{"formula": "Ba₃Al₂As₄", "sg": "C2/c, No. 15", "xc": "ML-r2SCAN", "average lattice thermal conductivity κ_L at 300 K without isotope scattering (Boltzmann transport equation, r2SCAN) [W/m·K]": 1.3}
{"formula": "LiTlTeSe", "sg": "P4₃2₁2, No. 96", "xc": "ML-r²SCAN+rVV10", "average lattice thermal conductivity κ_L at 300 K without isotope scattering (Boltzmann transport equation, r2SCAN) [W/m·K]": 0.9}
{"formula": "ZnMgSi2O6", "sg": "C2/c", "case": "at 300 K", "xc": "ML-r²SCAN+U", "isotopically pure lattice thermal conductivity [W/m·K]": 6}
{"formula": "NdTaO4", "sg": "I-4", "case": "temperature: 300", "xc": "ML-r2SCAN", "average lattice thermal conductivity κ_L at 300 K without isotope scattering (Boltzmann transport equation, r2SCAN) [W/m·K]": 3.1}
{"formula": "ScIn3Se6", "sg": "P21/m", "case": "at 300 K", "xc": "ML-r2SCAN", "isotopically pure lattice thermal conductivity [W/m·K]": 0.7}
{"formula": "Ag₅AlS₄", "sg": "P2₁, No. 4", "case": "temperature: 300 K", "xc": "ML-r²SCAN+rVV10", "isotopically pure lattice thermal conductivity [W/m·K]": 0.3}
{"formula": "Zr₂ZnGe₂N₆", "sg": "C2/m, No. 12", "case": "temperature: 300", "xc": "ML-r2SCAN", "average lattice thermal conductivity κ_L at 300 K without isotope scattering (Boltzmann transport equation, r2SCAN) [W/m·K]": 5}
{"formula": "BaBe₂N₂", "sg": "P6̄m2, No. 187", "xc": "ML-r2SCAN", "average lattice thermal conductivity κ_L at 300 K without isotope scattering (Boltzmann transport equation, r2SCAN) [W/m·K]": 14}
{"formula": "CaCo(CO3)2", "sg": "P3", "case": "at 300 K", "xc": "ML-r²SCAN+U", "isotopically pure lattice thermal conductivity [W/m·K]": 4}
{"formula": "Lu2PoO2", "sg": "I4/mmm", "xc": "ML-r2SCAN", "average lattice thermal conductivity κ_L at 300 K without isotope scattering (Boltzmann transport equation, r2SCAN) [W/m·K]": 4}
{"formula": "Cs₆Rb₄Sn₅S₁₅", "sg": "I23, No. 197", "xc": "ML-r²SCAN+rVV10", "average lattice thermal conductivity κ_L at 300 K without isotope scattering (Boltzmann transport equation, r2SCAN) [W/m·K]": 0.27}
{"formula": "Ca₂SiSO₃", "sg": "Pnnm, No. 58", "xc": "ML-r2SCAN", "average lattice thermal conductivity κ_L at 300 K without isotope scattering (Boltzmann transport equation, r2SCAN) [W/m·K]": 4}
{"formula": "BaGeSiS₄", "sg": "P2₁/m, No. 11", "xc": "ML-r²SCAN+rVV10", "average lattice thermal conductivity κ_L at 300 K without isotope scattering (Boltzmann transport equation, r2SCAN) [W/m·K]": 1.9}
{"formula": "Zn₂Si₂N₃P", "sg": "C2, No. 5", "case": "temperature: 300 K", "xc": "ML-r2SCAN", "isotopically pure lattice thermal conductivity [W/m·K]": 39}
{"formula": "Ba₂Rh₃O₈", "sg": "P1, No. 1", "xc": "ML-r2SCAN", "average lattice thermal conductivity κ_L at 300 K without isotope scattering (Boltzmann transport equation, r2SCAN) [W/m·K]": 4}
{"formula": "Rb₃Zn₇TlSn₆Sb₁₀", "sg": "R3c, No. 161", "case": "temperature: 300", "xc": "ML-r2SCAN", "average lattice thermal conductivity κ_L at 300 K without isotope scattering (Boltzmann transport equation, r2SCAN) [W/m·K]": 0.4}
{"formula": "Cs₃Li₃Cd₃Te₄S₂", "sg": "P2₁, No. 4", "xc": "ML-r²SCAN+rVV10", "average lattice thermal conductivity κ_L at 300 K without isotope scattering (Boltzmann transport equation, r2SCAN) [W/m·K]": 0.6}
{"formula": "Al₂In₃Ga₃As₈", "sg": "P2, No. 3", "case": "temperature: 300 K", "xc": "ML-r2SCAN", "isotopically pure lattice thermal conductivity [W/m·K]": 16}
{"formula": "LiBi2AgMg8S12", "sg": "Imm2", "case": "temperature: 300", "xc": "ML-r2SCAN", "average lattice thermal conductivity κ_L at 300 K without isotope scattering (Boltzmann transport equation, r2SCAN) [W/m·K]": 2.0}
{"formula": "KFe₂PO₆", "sg": "P3m1, No. 156", "case": "temperature: 300 K", "xc": "ML-r2SCAN", "isotopically pure lattice thermal conductivity [W/m·K]": 2.6}
{"formula": "zinc phosphate", "sg": "P2₁/c, No. 14", "case": "temperature: 300 K", "xc": "ML-r2SCAN", "isotopically pure lattice thermal conductivity [W/m·K]": 1.5}
{"formula": "Dy₄Sc₆Te₁₀Se₅", "sg": "P6₃/mmc, No. 194", "case": "temperature: 300 K", "xc": "ML-r2SCAN", "isotopically pure lattice thermal conductivity [W/m·K]": 1.3}
{"formula": "KLaTe2", "sg": "R-3m", "xc": "ML-r2SCAN", "average lattice thermal conductivity κ_L at 300 K without isotope scattering (Boltzmann transport equation, r2SCAN) [W/m·K]": 2.7}
{"formula": "Hg3Ga2S6", "sg": "P21", "xc": "ML-r2SCAN", "average lattice thermal conductivity κ_L at 300 K without isotope scattering (Boltzmann transport equation, r2SCAN) [W/m·K]": 0.6}
{"formula": "lithium antimonide", "sg": "P6₃/mmc, No. 194", "xc": "ML-r2SCAN", "average lattice thermal conductivity κ_L at 300 K without isotope scattering (Boltzmann transport equation, r2SCAN) [W/m·K]": 2.8}
{"formula": "CsNdZnTe₃", "sg": "Cmcm, No. 63", "xc": "ML-r²SCAN+rVV10", "average lattice thermal conductivity κ_L at 300 K without isotope scattering (Boltzmann transport equation, r2SCAN) [W/m·K]": 0.9}
{"formula": "La₂O₂(GeN₂)", "sg": "P3̄m1, No. 164", "case": "temperature: 300 K", "xc": "ML-r2SCAN", "isotopically pure lattice thermal conductivity [W/m·K]": 6}
{"formula": "Y₂HPO₂", "sg": "Cmcm, No. 63", "xc": "ML-r2SCAN", "average lattice thermal conductivity κ_L at 300 K without isotope scattering (Boltzmann transport equation, r2SCAN) [W/m·K]": 9}
{"formula": "SrZnSeS", "sg": "P3m1, No. 156", "xc": "ML-r²SCAN+rVV10", "average lattice thermal conductivity κ_L at 300 K without isotope scattering (Boltzmann transport equation, r2SCAN) [W/m·K]": 2.5}
{"formula": "Er₆Mg₇Sn₂S₂₀", "sg": "P1, No. 1", "case": "temperature: 300 K", "xc": "ML-r²SCAN+rVV10", "isotopically pure lattice thermal conductivity [W/m·K]": 1.8}
{"formula": "Li₄CeBe₆B₁₈O₃₇", "sg": "Cmcm, No. 63", "case": "temperature: 300 K", "xc": "ML-r²SCAN+U", "isotopically pure lattice thermal conductivity [W/m·K]": 10}
{"formula": "Rb3LaFe3AgSe8", "sg": "Cmm2", "case": "at 300 K", "xc": "ML-r²SCAN+rVV10", "isotopically pure lattice thermal conductivity [W/m·K]": 0.5}